Machine-learning estimates, not calculations

Task: estimate the ML-r²SCAN+rVV10 result for Pm-3m TmMg(100) on Fm-3m Pt(111).
Answer: W_sep 4.99 J m-2

Q: What does ML-r²SCAN+rVV10 give for Fm-3m YH2(110) on Fm-3m LaMg3(110)?
A: The W_sep is 1.62 J m-2.